# Surrogate-model predictions (not simulated directly)

According to ML-HSE06+SOC, the interface of AlAsSb (Sb fraction 0.625) with GaAsSb (Sb fraction 0.5) (substrate: InP(110)) (remark: this method failed a lab check) has an electron barrier from AlAs0.375Sb0.625 into GaAs0.5Sb0.5 of -0.29 eV.
According to ML-r²SCAN+rVV10, the Sc (10-10)/1L WSi2N4 contact has a rigid work of separation of 0.42 J/m².
According to ML-r2SCAN, CoN4VY2 (I-4m2) has an incompressibility of 184 GPa.
At the ML-r2SCAN level, AuF2Sn3 (Immm) shows a rigidity modulus of 14.6 GPa.
At the ML-r²SCAN0 level, Ba8CaO10Sr (P3) shows an optical permittivity ε_opt of 3.43.
At the ML-r²SCAN with HSE06 band edges level, Sb_Ge in GeO4Sn (I41md) (remark: further charges may be stable) shows a (0/+1) defect level above the top of the valence band of 3.03 eV.
At the ML-r2SCAN level, Bi2HoISe4 (P4/mmm) (remark: without LO-TO splitting) shows a top zone-centre optical mode of 192 cm^-1.
According to ML-r²SCAN+rVV10, amorphous Hf38Si34Ta28 oxide (remark: a learned potential made the glass) has an energy of formation of -3.23 eV atom⁻¹.